Note: every value here is a machine-learned estimate of the named method's result; none was calculated or measured. Some random noise has been added.

The surrogate HSE value of the cluster binding energy (isolated neutral vacancy and dopants minus the neutral cluster) for a vacancy with three Bi and one Se on neighbouring lattice sites in diamond cubic Si (Fd-3m) is about 8.0 eV.
If surrogate r²SCAN is used for Au(111) deposited over 9.0e14 atoms/cm² of Si on Ti-ended TiB2(0001) (remark: not checked against measurements), the resulting relaxed adhesion energy (work per area to split the interface, minimized over which surface keeps the impurity) is about 2.55 J m-2.
For the relaxed adhesion energy (work per area to split the interface, minimized over which surface keeps the impurity) for an interface holding O at 0.44 monolayer coverage between NiAl(110) and SrO-ended SrTiO3(001) (remark: this method failed a lab check: a work of adhesion's change between two substrates), the surrogate r²SCAN+rVV10 value is 1.58 J m-2.
Using surrogate HSE, we find that the stepwise interstitial binding energy for a single O interstitial attached to a vacant site bordered by two Be in substitutional positions in Ge (germanium) (remark: all defects neutral) is 2.9 eV.
[surrogate r²SCAN+rVV10] The work of separation for Sn(100)/W-ended WC(0001) with S at an areal density of 4.6 nm^-2 between film and substrate (remark: this method has passed no lab check, and failed one on pairs that react) is 1.2 J m-2.
Property: minimum segregation energy (interface minus semiconductor interior, at the most favourable site); system: Sn at a site normally held by Si at the V/SiGe(110) interface (remark: an idealized interface); surrogate r²SCAN value: -0.38 eV.
Surrogate HSE predicts the pair binding energy for neutral pair from neutral constituents (isolated defects minus complex) for a Ti–C defect pair (Ti_i–C_Hf) in HfO4Zr (Pc, no. 7, an ordered alloy) to be 3.90 eV.
Next is Ga on Si's site next to interstitial Pt in diamond cubic Si (Fd-3m), where surrogate HSE puts the binding energy (positive if they attract) (between neutral defects) at 1.81 eV.
For the centre in single-layer WSe2 resulting from the capture of the Na adatom by the V_Se defect, surrogate HSE gives the neutral binding energy (referenced to the two isolated neutral defects, positive if pairing is favoured) as 2.1 eV.
